Estimated by a model fitted to DFT

crystal  case  theory  result
monoclinic gallium oxide  phosphorus-for-gallium substitution next to the iron interstitial  ML-HSE06 hybrid DFT  binding energy (positive if they attract) (between neutral defects) 0.61 eV
gallium antimonide  beryllium-for-gallium substitution next to an yttrium-for-gallium substitution  ML-HSE06 hybrid DFT  binding energy (positive if they attract) (Be_Ga(-1) + Y_Ga(0) → Be_Ga–Y_Ga(-1)) 0.12 eV